Note: every value here is a machine-learned estimate of the named method's result; none was calculated or measured. Some random noise has been added.

This section concerns cobalt at an interstitial site neighboring a substitutional strontium impurity at the tungsten site in tungstenite (tungsten disulfide) (No. 194), whose binding energy (positive if they attract) (between neutral defects) in ML-estimated HSE06 is about 1.1 eV.
Checked the ML-estimated r2SCAN dopant segregation energy (positive if the dopant prefers the semiconductor interior to every interface site) for carbon occupying one Si site sitting between the amorphous HfO₁.₂₂N₀.₅₂ film and the SiGe(001) surface (remark: an idealized interface; a learned potential made the glass) and got -0.80 eV.
This section concerns the In(101)/TeO₂(101) stack with 1.11 ML of hydrogen between the layers (remark: not checked against measurements), whose relaxed interfacial work of separation in ML-estimated r2SCAN is about 0.13 J/m^2.
Note on the Nb_i-Pt_Y complex in cubic Y2O3 (#206): binding energy (positive if they attract) (between neutral defects) with ML-estimated HSE06 is 5.9 eV.
ML-estimated r2SCAN | YSi on Ge(001) with substitutional selenium on the Ge site at the interface (remark: an idealized interface) | segregation energy | -2.9 eV
For Ir(111) deposited over 12.3 atoms of chlorine per square nanometre on CaSnO₃(001) (remark: not checked against measurements), the ML-estimated r2SCAN interfacial work of separation is about 0.62 J/m^2.
For Zn-site Sb adjacent to Au in an interstitial position (Sb_Zn–Au_i) in cubic ZnSe, the association energy (neutral defects, > 0 is attractive) expected from ML-estimated HSE06 is 2.41 eV.
Within the ML-estimated r²SCAN+rVV10 approximation, the relaxed work of separation for Na(110) bonded to SrF₂(111) with 1 ML of oxygen in between (remark: this method failed a lab check: a work of adhesion's change between two substrates) takes the value about 0.6 J/m^2.
Question: For the indium-on-Si substitution in the interfacial region of Re/Si(110) (remark: an idealized interface), what is the energy of segregation (dopant at the optimal interface site minus dopant in the semiconductor) in ML-estimated r2SCAN? Answer: -1.7 eV.
The entry for a substitutional zinc atom sitting between the VSi₂ film and the SiGe(001) surface (remark: an idealized interface) records the ML-estimated r2SCAN energy of segregation (dopant at the optimal interface site minus dopant in the semiconductor) as -1.16 eV.
We consider Au in an interstitial position adjacent to O at the Si position in zincblende SiGe (an ordered alloy), for which the ML-estimated HSE06 binding energy E_b for neutral pair from neutral constituents (positive if bound) is about 1.97 eV.
Note on the Mo(110)/NaCl(110) interface with 4.6e14 atoms/cm² of boron (remark: not checked against measurements): relaxed separation work with ML-estimated r2SCAN is 0.34 J/m^2.
For a system consisting of a vacancy decorated with two Sn on adjacent substitutional sites in Si after capturing nitrogen at an interstitial site, the ML-estimated HSE06 neutral-interstitial binding energy is 3.6 eV.
Evaluating the binding energy (neutral pair from neutral constituents, positive means attraction) for Si-site Cu paired with Ge-site O (CuSi–OGe) in zinc-blende SiGe (F-43m, no. 216, alloy in an ordered configuration) with ML-estimated HSE06 gives about 1.9 eV.
With exchange and correlation described by ML-estimated r²SCAN+rVV10, the relaxed separation work for a layer of Ni(111) on a substrate of LaInO₃(100) with 5.3 atoms/nm² of zirconium sandwiched between them (remark: this method failed a lab check: a work of adhesion's change between two substrates) is about 2.6 J/m^2.
According to ML-estimated r2SCAN, the segregation energy (dopant energy at the best interface site minus that inside the semiconductor) for an extra chlorine atom between lattice sites placed at the Ti₂Pd₃-on-Si(001) interface (remark: an idealized interface) equals -1.83 eV.
The ML-estimated HSE06 association energy (positive = bound) for neutral defects for zinc-site platinum complexed with a chlorine interstitial defect in zinc telluride (ZnTe) is about 2.2 eV.
